InTeI [P21/c] / ML-r2SCAN+rVV10 (remark: without LO-TO splitting) / maximum zone-center phonon frequency (no LO-TO splitting): 199 1/cm
YB12/c-BN(001) / ML-r2SCAN with HSE06 band edges (remark: this method failed a lab check) / Schottky barrier height for electrons: 3.07 eV